Predictions of a model fitted to DFT for materials that may not exist (not calculations).

Q: What does ML-r²SCAN give for a neutral carbon vacancy in C7 Mo5 Re2 in C2, monoclinic (carbon-rich environment)?
A: The formation energy is 1.28 eV.

Q: What does ML-r2SCAN+U give for a neutral niobium vacancy in Nb1 O2 Zr1 in C2/m, monoclinic (niobium-rich environment)?
A: The formation energy is 1.43 eV.